Surrogate-model predictions

Compound	Space group	System	Theory	Result
c-Si	-	(Mn_i–As_Si) defect complex	ML-estimated DFT-HSE06	E_bind ((As_Si-Mn_i) (q = 0) formed from As_Si (q = +1) + Mn_i (q = 0) + e⁻, > 0 is attractive) 0.36 eV
wurtzite BeO	-	(Si_Be–Cd_Be) defect complex	ML-estimated DFT-HSE06	E_bind (Fermi level in the middle of the gap, > 0 is attractive) 0.02 eV
α-Al2O3	R-3c	(Be_i–Fe_Al) defect complex	ML-DFT-HSE06	E_bind ((Fe_Al-Be_i) (q = +3) formed from Fe_Al (q = +1) + Be_i (q = +2), > 0 is attractive) -0.68 eV
monoclinic Ga2O3	-	(Mg_Ga–Cd_Ga) defect complex	surrogate DFT-HSE06	E_bind ((Cd_Ga-Mg_Ga) (q = -1) formed from Cd_Ga (q = 0) + Mg_Ga (q = -1), > 0 is attractive) 0.16 eV